Output of a DFT surrogate for known or invented materials.

ML-HSE06 + spin-orbit coupling run on Al0.1875Ga0.8125As0.1875P0.8125/AlAs0.75P0.25 on MgS0.625Te0.375(110) (remark: this method failed a lab check) finished: barrier height for electrons going from the first layer to the second layer = 0.27 eV
ML-HSE06 + spin-orbit coupling run on AlP1−xSbx (x = 0.125)–Zn0.1875Cd0.8125S0.625Te0.375 heterointerface grown on InP(001) (remark: this method failed a lab check) finished: barrier height for electrons going from the first layer to the second layer = -0.17 eV
ML-HSE06 + spin-orbit coupling run on In0.5625Al0.4375As0.75P0.25–Al0.875Ga0.125As0.9375Sb0.0625 heterointerface grown on InP(001) (remark: this method failed a lab check) finished: barrier height for electrons going from the first layer to the second layer = 0.14 eV
ML-HSE06 + spin-orbit coupling run on Ge1−xSnx (x = 0.0625)–Si1−xGex (x = 0.6875) heterointerface grown on Ge(001) (remark: this method failed a lab check) finished: barrier height for electrons going from the first layer to the second layer = -0.10 eV
ML-HSE06 + spin-orbit coupling run on Si–AlAs1−xSbx (x = 0.6875) heterointerface grown on GaAs(001) (remark: this method failed a lab check) finished: barrier height for electrons going from the first layer to the second layer = 0.45 eV
ML-HSE06 + spin-orbit coupling run on AlP0.6875Sb0.3125/Zn0.3125Cd0.6875S0.75Se0.25 on Ge(110) (remark: this method failed a lab check) finished: barrier height for electrons going from the first layer to the second layer = -0.48 eV
ML-HSE06 + spin-orbit coupling run on InxGa1−xAs (x = 0.9375)–In0.5625Al0.1875Ga0.25As0.8125Sb0.1875 heterointerface grown on InP(001) (remark: this method failed a lab check) finished: barrier height for electrons going from the first layer to the second layer = 0.37 eV
ML-HSE06 + spin-orbit coupling run on In0.3125Al0.5625Ga0.125Sb–InxGa1−xP (x = 0.4375) heterointerface grown on GaAs(001) (remark: this method failed a lab check) finished: barrier height for electrons going from the first layer to the second layer = 0.22 eV
ML-HSE06 + spin-orbit coupling run on InAs–CdSe1−xTex (x = 0.3125) heterointerface grown on InAs(001) (remark: this method failed a lab check) finished: barrier height for electrons going from the first layer to the second layer = 0.43 eV
ML-HSE06 + spin-orbit coupling run on Si1−xGex (x = 0.6875)–AlxGa1−xAs (x = 0.3125) heterointerface grown on GaAs(110) (remark: this method failed a lab check) finished: barrier height for electrons going from the first layer to the second layer = 0.26 eV
ML-HSE06 + spin-orbit coupling run on Si1−xGex (x = 0.78125)–Si1−xGex (x = 0.96875) heterointerface grown on Ge(110) (remark: this method failed a lab check) finished: barrier height for electrons going from the first layer to the second layer = -0.01 eV
ML-HSE06 + spin-orbit coupling run on Hg0.5625Cd0.4375S0.75Se0.25–In0.3125Al0.375Ga0.3125As0.3125Sb0.6875 heterointerface grown on In0.25Al0.75As(001) (remark: this method failed a lab check) finished: barrier height for electrons going from the first layer to the second layer = 1.26 eV
ML-HSE06 + spin-orbit coupling run on InAs1−xSbx (x = 0.1875)–AlAs1−xSbx (x = 0.875) heterointerface grown on GaAs(001) (remark: this method failed a lab check) finished: barrier height for electrons going from the first layer to the second layer = 0.58 eV
ML-HSE06 + spin-orbit coupling run on CdxMg1−xTe (x = 0.5)–MgS1−xTex (x = 0.75) heterointerface grown on In0.6875Ga0.3125As(001) (remark: this method failed a lab check) finished: barrier height for electrons going from the first layer to the second layer = 0.29 eV
ML-HSE06 + spin-orbit coupling run on AlP0.75Sb0.25/In0.375Ga0.625As0.5625P0.4375 on Al0.6875Ga0.3125As(001) (remark: this method failed a lab check) finished: barrier height for electrons going from the first layer to the second layer = 0.04 eV
ML-HSE06 + spin-orbit coupling run on GaAs1−xPx (x = 0.0625)–GaAs heterointerface grown on AlSb(001) (remark: this method failed a lab check) finished: barrier height for electrons going from the first layer to the second layer = 0.03 eV
ML-HSE06 + spin-orbit coupling run on Sn–Si1−xGex (x = 0.21875) heterointerface grown on Si0.6875Ge0.3125(001) (remark: this method failed a lab check) finished: barrier height for electrons going from the first layer to the second layer = -0.22 eV
ML-HSE06 + spin-orbit coupling run on Si0.125Ge0.875/Al0.5625Ga0.4375As on GaAs(001) (remark: this method failed a lab check) finished: barrier height for electrons going from the first layer to the second layer = 0.23 eV
ML-HSE06 + spin-orbit coupling run on Al0.875Ga0.125P/In0.125Al0.75Ga0.125P on InP(001) (remark: this method failed a lab check) finished: barrier height for electrons going from the first layer to the second layer = 0.11 eV
ML-HSE06 + spin-orbit coupling run on AlxGa1−xAs (x = 0.75)–InxAl1−xP (x = 0.875) heterointerface grown on GaAs(001) (remark: this method failed a lab check) finished: barrier height for electrons going from the first layer to the second layer = -0.25 eV
ML-HSE06 + spin-orbit coupling run on AlAs–Al0.875Ga0.125As0.8125P0.1875 heterointerface grown on GaAs(001) (remark: this method failed a lab check) finished: barrier height for electrons going from the first layer to the second layer = -0.02 eV
ML-HSE06 + spin-orbit coupling run on CdS0.5625Te0.4375/CdSe0.625Te0.375 on AlAs0.625Sb0.375(110) (remark: this method failed a lab check) finished: barrier height for electrons going from the first layer to the second layer = -0.05 eV
ML-HSE06 + spin-orbit coupling run on Si0.5625Ge0.4375/In0.0625Al0.0625Ga0.875As on Si(001) (remark: this method failed a lab check) finished: barrier height for electrons going from the first layer to the second layer = 0.18 eV
ML-HSE06 + spin-orbit coupling run on In0.75Al0.1875Ga0.0625As–In0.5625Ga0.4375P0.5Sb0.5 heterointerface grown on InAs(001) (remark: this method failed a lab check) finished: barrier height for electrons going from the first layer to the second layer = 0.36 eV
ML-HSE06 + spin-orbit coupling run on In0.6875Ga0.3125As0.75P0.25–In0.9375Al0.0625As0.25P0.75 heterointerface grown on GaAs(001) (remark: this method failed a lab check) finished: barrier height for electrons going from the first layer to the second layer = 0.21 eV
ML-HSE06 + spin-orbit coupling run on InxGa1−xAs (x = 0.9375)–In0.6875Ga0.3125As0.6875Sb0.3125 heterointerface grown on AlAs0.25Sb0.75(001) (remark: this method failed a lab check) finished: barrier height for electrons going from the first layer to the second layer = 0.17 eV
ML-HSE06 + spin-orbit coupling run on In0.1875Al0.5625Ga0.25As/In0.375Ga0.625As0.875Sb0.125 on InP(110) (remark: this method failed a lab check) finished: barrier height for electrons going from the first layer to the second layer = -0.50 eV
ML-HSE06 + spin-orbit coupling run on Hg0.375Cd0.625S/In0.6875Al0.3125As0.3125P0.6875 on InP(001) (remark: this method failed a lab check) finished: barrier height for electrons going from the first layer to the second layer = 0.87 eV
ML-HSE06 + spin-orbit coupling run on Cd0.125Mg0.875Te/Zn0.0625Cd0.9375Te on CdTe(001) (remark: this method failed a lab check) finished: barrier height for electrons going from the first layer to the second layer = -0.84 eV
ML-HSE06 + spin-orbit coupling run on HgxCd1−xS (x = 0.3125)–CdS1−xTex (x = 0.0625) heterointerface grown on GaAs(001) (remark: this method failed a lab check) finished: barrier height for electrons going from the first layer to the second layer = 0.42 eV
ML-HSE06 + spin-orbit coupling run on Cd0.4375Mg0.5625S0.875Te0.125/Al0.125Ga0.875As0.1875Sb0.8125 on InP(001) (remark: this method failed a lab check) finished: barrier height for electrons going from the first layer to the second layer = 0.27 eV
ML-HSE06 + spin-orbit coupling run on In0.875Al0.125As0.25P0.75–In0.875Ga0.125As0.0625Sb0.9375 heterointerface grown on GaAs(001) (remark: this method failed a lab check) finished: barrier height for electrons going from the first layer to the second layer = -0.25 eV